Estimated by a model fitted to DFT

surrogate r²SCAN+rVV10 run on chalcopyrite CuInTe2(110) covered by tetragonal HfO2(100) finished: work of separation = 0.63 J/m²
surrogate r²SCAN+rVV10 run on cubic Pd3Sn(111) covered by cubic YPt3(110) finished: work of separation = 3.3 J/m²
surrogate r²SCAN+rVV10 run on trigonal Ti2O(0001) covered by cementite-type Cr3C(011) finished: work of separation = 5.46 J/m²
surrogate r²SCAN+rVV10 run on cubic SrF2(110) covered by pyrochlore Gd2Sn2O7(110) finished: work of separation = 0.79 J/m²
surrogate r²SCAN+rVV10 run on α-AlAsO4(01-12) covered by CsCl-type TbZn(110) (remark: this method failed a lab check: work of separation) finished: work of separation = 2.56 J/m²
surrogate r²SCAN+rVV10 run on tetragonal CrO2(101) covered by tetragonal FePt(101) finished: work of separation = 2.35 J/m²
surrogate r²SCAN+rVV10 run on tetragonal Tb2O2Te(103) covered by hexagonal Ti(0001) (remark: this method failed a lab check: work of separation) finished: work of separation = 2.25 J/m²
surrogate r²SCAN+rVV10 run on Fm-3m ScS(100) on Pm-3m Ti3AlN(100) finished: work of separation = 1.5 J/m²
surrogate r²SCAN+rVV10 run on cubic TlBr(110) covered by α-W(111) (remark: this method failed a lab check: work of separation) finished: work of separation = 1.33 J/m²
surrogate r²SCAN+rVV10 run on Nb(110) on top of Hf-terminated aluminium diboride-structured HfB2(0001) (remark: this method has passed no lab check, and failed one on pairs that react) finished: work of separation = 4.66 J/m²
surrogate r²SCAN+rVV10 run on hexagonal SrPd5(11-21) covered by D8m V5Si3(101) finished: work of separation = 4.23 J/m²
surrogate r²SCAN+rVV10 run on cubic AlP(110) covered by cubic Mg2Ge(110) finished: work of separation = 1.05 J/m²
surrogate r²SCAN+rVV10 run on P63/mmc TlInS2(0001) on Fd-3m Ge(110) finished: work of separation = 0.57 J/m²
surrogate r²SCAN+rVV10 run on CuAu(101) on top of C40-structured VSi2(11−21) (remark: this method has passed no lab check, and failed one on pairs that react) finished: work of separation = 2.57 J/m²
surrogate r²SCAN+rVV10 run on rhombohedral Ti2O3(11-20) covered by hexagonal Tc(10-10) finished: work of separation = 2.57 J/m²
surrogate r²SCAN+rVV10 run on P6/mmm SrAg5(11-21) on Pnma HfSi(210) finished: work of separation = 1.92 J/m²
surrogate r²SCAN+rVV10 run on P63/mmc Cr2AlC(10-10) on P4mm PbTiO3(210) (remark: this method failed a lab check: work of separation) finished: work of separation = 1.53 J/m²
surrogate r²SCAN+rVV10 run on trigonal HfSe2(0001) covered by tetragonal FePt(001) (remark: this method failed a lab check: work of separation) finished: work of separation = 1.13 J/m²
surrogate r²SCAN+rVV10 run on orthorhombic Ta5B6(010) covered by anti-ThCr2Si2-type Gd2BiO2(103) finished: work of separation = 2.04 J/m²
surrogate r²SCAN+rVV10 run on CsCl-type HoHg(100) covered by hexagonal Ti(10-10) finished: work of separation = 3.08 J/m²
surrogate r²SCAN+rVV10 run on rhombohedral La4Ti3O12(0001) covered by cubic ScAl3(100) (remark: this method failed a lab check: work of separation) finished: work of separation = 1.2 J/m²
surrogate r²SCAN+rVV10 run on hexagonal YCu5(11-21) covered by CsCl-type YbPd(111) finished: work of separation = 2.77 J/m²
surrogate r²SCAN+rVV10 run on chalcopyrite AgGaTe2(101) covered by fcc Au(111) (remark: this method failed a lab check: work of separation) finished: work of separation = 1.04 J/m²
surrogate r²SCAN+rVV10 run on cubic LiBr(100) covered by cubic ZnSe(100) finished: work of separation = 0.49 J/m²
surrogate r²SCAN+rVV10 run on P-3m1 Ta2C(0001) on I41/a CaWO4(101) (remark: this method failed a lab check: work of separation) finished: work of separation = 1.14 J/m²
surrogate r²SCAN+rVV10 run on Rh(111) on top of rutile-structured SnO2(100) (remark: this method failed a lab check: a work of adhesion's change between two substrates) finished: work of separation = 1.68 J/m²
surrogate r²SCAN+rVV10 run on rock-salt TbAs(100) covered by tetragonal Pt3Ge(101) finished: work of separation = 2.18 J/m²
surrogate r²SCAN+rVV10 run on cubic Cu3Au(111) covered by pyrite-type PdSb2(100) finished: work of separation = 1.74 J/m²
surrogate r²SCAN+rVV10 run on α-Al(111) covered by monoclinic Nb6C5(11-1) finished: work of separation = 3.07 J/m²
surrogate r²SCAN+rVV10 run on Pm-3m ErMg(111) on I4/mcm Zr2Ni(110) finished: work of separation = 3.46 J/m²
surrogate r²SCAN+rVV10 run on Rh(001) on top of B-terminated CuAl2-structured Mo2B(001) (remark: this method has passed no lab check, and failed one on pairs that react) finished: work of separation = 5.4 J/m²
surrogate r²SCAN+rVV10 run on monoclinic ScNbO4(11-1) covered by bcc Mo(110) (remark: this method failed a lab check: work of separation) finished: work of separation = 1.93 J/m²